Compound; Symmetry; Functional; Predicted band-gap energy [eV]
MgTi3VZn3; P2; ML-HSE06; 0.00
Cs2RbBi2NbV2O12; C2/c; ML-HSE06; 4.32
NaCuAl2Te4; I-4; ML-HSE06; 2.43
Pb2CdTeO6; P2_1/c; ML-DD-r2SCANH with spin-orbit coupling; 3.99
Li6VBi2SbO7; Pnma; ML-HSE06; 1.51
Ba2Pd6AuO; C2/m; ML-HSE06; 0.00
CsFr3Zn2Sn2; Pm; ML-HSE06; 0.63
CuInSnSiN4; Pmma; ML-HSE06; 1.28